Estimates, from a fitted model

# ML-estimated lattice thermal conductivity [W/(m K)]; ML-estimated bulk modulus K [GPa]
CuIn0.32Al0.68Te2 (I-42d): 4.04 49
SrZn2AsP: 4.23 64
Cs2Se: 0.83 14
SiAsTe3 (R-3): 0.96 32
Ca0.735Yb0.245Ru4Sb12.08: 1.54 100
FeNiZn6: 3.60 120
hydrogen selenide: 2.75 7.9
MnAs2S (Im-3): 3.53 46
Y3AgSnSe7: 0.94 56
Pd3SiP7: 10.5 120
Pr0.882Nb0.018Fe4Sb12 (Im-3): 1.27 90
Rb2Mo9O11: 6.5 90
ZrCo2Si: 14.8 190
TaAlIr2: 10.0 270
Ba0.94Mo0.3Fe3.7Sb12.08: 1.69 90
Ho2Nb3Si9Ir5: 5.2 200
Sr3Pt4Sn13: 1.34 75
La0.072Fe4Si0.828Te12: 1.60 52
CrSiS: 9.8 120
CoPtBi: 2.40 130
AgSe: 0.62 41
AlGePd3 (R-3): 1.80 160
Si14Pd3: 8.2 130
MgZr(CoSb)2: 3.65 110
S0.995O0.005: 2.55 9
PtSb2Ho: 2.03 100
SrScP: 4.79 54
LuLiSi: 4.95 69
SnCuS2 (R3m): 2.35 53
vanadium digermanide: 5.8 130
Nb0.8Co0.6Rh0.4Sb: 3.40 140
Nd2TeBr: 2.93 50